ML-r2SCAN predicts that Co7Ge2 (#12) has a plasma frequency of 5.08 eV.
ML-r2SCAN predicts that Sr4Zr3Al6Ga3 (#59) has a plasma frequency of 1.89 eV.
ML-r2SCAN predicts that FeNiPdPt2 (#123) has a plasma frequency of 5.56 eV.
ML-r2SCAN predicts that Sr2Ga2Cu3 (#12) has a plasma frequency of 3.98 eV.
ML-r2SCAN+rVV10 predicts that Cd5Te6 (#12) has a plasma frequency of 2.20 eV.
ML-r2SCAN predicts that Mg15Sb (#187) has a plasma frequency of 4.77 eV.
ML-r2SCAN+rVV10 gives CuGa2Te4 (P-42m) a plasma frequency of 2.90 eV.
ML-r2SCAN+rVV10 predicts that Sc2NiSi (#225) has a plasma frequency of 3.43 eV.
ML-r2SCAN gives RuNi2Si (#131) a plasma frequency of 3.45 eV.
ML-r2SCAN, from the Fermi surface gives ZrTi4In (Cmmm) a mean plasma frequency of 2.28 eV.
ML-r2SCAN predicts that Ba2AuPt (P21/m) has a plasma frequency of 3.71 eV.
ML-r2SCAN+rVV10 predicts that Mg2In2Bi3 (#2) has a plasma frequency of 3.86 eV.
ML-r2SCAN, from the Fermi surface gives Pd7AuSi (#44) a mean plasma frequency of 4.55 eV.
ML-r2SCAN, from the Fermi surface gives Sc3IrC4 (#71) a mean plasma frequency of 3.23 eV.
ML-r2SCAN gives Ca2TmZn7Ni7W (#25) a plasma frequency of 3.12 eV.
ML-r2SCAN predicts that Y2Mg2GaPt15Au4 (#115) has a plasma frequency of 3.54 eV.
ML-r2SCAN gives Y2AuGe2 (#12) a plasma frequency of 2.67 eV.
ML-r2SCAN gives Sr6Ga2Ti (#71) a plasma frequency of 1.38 eV.
ML-r2SCAN gives Rh3BiTe (#26) a plasma frequency of 2.72 eV.
ML-r2SCAN gives La4RhV (C2/c) a plasma frequency of 1.86 eV.
ML-r2SCAN predicts that Y3Zn2Al7 (#166) has a plasma frequency of 3.61 eV.
ML-r2SCAN gives YAlGaFePd3 (#62) a plasma frequency of 3.05 eV.
ML-r2SCAN gives Ti2Pd5Si (#55) a plasma frequency of 2.26 eV.
ML-r2SCAN predicts that Hf2Cr3Ga (Amm2) has a plasma frequency of 1.94 eV.